Within ML-r2SCAN with HSE06 band edges, the ZrSi2/ZnO(000-1) interface (remark: this method failed a lab check) is found to have an electron barrier of 0.25 eV.
RuSb on Si(001) was studied in ML-r2SCAN with HSE06 band edges (remark: this method failed a lab check), where its electron barrier equals 0.54 eV.
Within ML-DFT (r2SCAN), a neutral missing Ga atom (v_Ga) in Ga2SiO5 in Pnnm (Ga-rich limit) is found to have a defect formation energy of 9.78 eV.
The (112) surface of Al4Cu3NiY2 in P-4m2 was studied in ML-DFT (r2SCAN), where its surface energy equals 1.47 J/m².
Within ML-r2SCAN+rVV10, a-(ZrO2)0.837(Al2O3)0.163 (remark: a learned potential made the glass) is found to have a density of 4.99 g/cm³.
Within ML-DFT (r2SCAN), Ta2BiBO8 in Cmmm is found to have a mean electron mass of 0.90 electron masses.
SrCuAs(10-10)/Sr2TiO4(110) was studied in ML-r2SCAN+rVV10 (remark: this method failed a lab check), where its work of separation equals 0.83 J/m².
Within ML-DFT (r2SCAN), a-Hf0.53W0.47O1.23N0.82 (remark: a learned potential made the glass) is found to have a static dielectric constant of 20.2.
Zn2Cd2Te3Se in C2 was studied in ML-r2SCAN and r2SCAN+rVV10, where its static permittivity equals 10.4.
V3BP6O24 in R3 was studied in ML-DFT (r2SCAN) (remark: without LO-TO splitting), where its top optical phonon equals 1310 cm⁻¹.
The (001) surface of Ca3Ti6Cu4Ge6Mo4 in P4/nmm was studied in ML-DFT (r2SCAN), where its work function equals 2.29 eV.
TiTh3O8 in I-4 was studied in ML-DFT (r2SCAN), where its mean electron mass equals 9.2 electron masses.